Estimated by a model fitted to DFT

[surrogate HSE06] wurtzite GaN in P63mc, nitrogen interstitial beside a Sc_Ga substitution: fixed-charge binding energy for Sc_Ga(0) + N_i(+2) → Sc_Ga–N_i(+2) = 0.28 eV
[surrogate HSE06] bixbyite In2O3 in Ia-3, Sc occupying one In site in the first coordination shell of substitutional Fe on the In site (remark: shallow levels aren't counted): thermodynamic 0/-1 level above the valence band = 2.5 eV